# Machine-learning estimates for possibly hypothetical materials (not calculations)

We ran ML-HSE06 hybrid DFT on S vacancy in La2CuAlS5 (Cmc21) (remark: further charges may be stable) and found that its E(0/+1) - E_VBM is 1.54 eV.

We ran ML-DD-RSH-CAM on a lanthanum-for-calcium substitution in α-calcium fluoride (remark: further charges may be stable) and found that its E(0/+1) - E_VBM is 8.97 eV.

We ran ML-r2SCAN with HSE06 band edges on an oxygen monovacancy in ScNbO4 (scandium niobate) (P2/c) (remark: further charges may be stable) and found that its E(0/+1) - E_VBM is 3.91 eV.

When a tellurium antisite on the phosphorus site in P2Te3 (C2/m) is calculated with ML-DD-RSH-CAM (remark: further charges may be stable), the E(0/+1) - E_VBM is 0.53 eV.

When interstitial H in K2HfO3 (Cmcm) is calculated with ML-DD-RSH-CAM (remark: further charges may be stable), the E(0/+1) - E_VBM is 5.37 eV.

We ran ML-r2SCAN with HSE06 band edges on Cl on O's site in SrSiO3 (Pm-3m) (remark: further charges may be stable) and found that its E(0/+1) - E_VBM is 4.74 eV.

When a barium antisite on the zinc site in Ba2ZnO3 (Pnma) is calculated with ML-r2SCAN with HSE06 band edges (remark: further charges may be stable), the E(0/+1) - E_VBM is 0.74 eV.

We ran ML-HSE06 hybrid DFT on a vanadium-for-arsenic substitution in tetragonal arsenic pentoxide (remark: further charges may be stable) and found that its E(0/+1) - E_VBM is 0.73 eV.

We ran ML-r2SCAN+rVV10 with HSE06 band edges on a phosphorus-for-sulfur substitution in HfS2 (hafnium disulfide) (P63/mmc) (remark: further charges may be stable) and found that its E(0/+1) - E_VBM is 0.50 eV.

When Zn on Ag's site in AgCuAl2S4 (I-42m) is calculated with ML-r2SCAN with HSE06 band edges (remark: further charges may be stable), the E(0/+1) - E_VBM is 2.45 eV.

When an aluminum monovacancy in KAl4O2N3 (P-4m2) is calculated with ML-HSE06 hybrid DFT (remark: further charges may be stable), the E(0/+1) - E_VBM is 1.05 eV.

We ran ML-r2SCAN with HSE06 band edges on a magnesium-for-copper substitution in LiCuO (I4/mmm) (remark: further charges may be stable) and found that its E(0/+1) - E_VBM is 1.85 eV.

We ran ML-HSE06 hybrid DFT on an arsenic antisite on the copper site in CuAsO2 (R-3m) (remark: further charges may be stable) and found that its E(0/+1) - E_VBM is 1.03 eV.

We ran ML-DD-RSH-CAM on a fluorine-for-selenium substitution in RuAsSe (P21/c) (remark: further charges may be stable) and found that its E(0/+1) - E_VBM is 0.22 eV.

When a nitrogen-for-oxygen substitution in LuBiO3 (Pnma) is calculated with ML-r2SCAN with HSE06 band edges (remark: further charges may be stable), the E(0/+1) - E_VBM is 0.63 eV.

When interstitial nitrogen in Mg4GeN4 (P-1) is calculated with ML-r2SCAN with HSE06 band edges (remark: further charges may be stable), the E(0/+1) - E_VBM is 1.53 eV.